Sc$_{15}$W$_{16}$MoN$_{48}$ in P1 by ML-hybrid DFT (HSE06) -> predicted energy gap 1.32 eV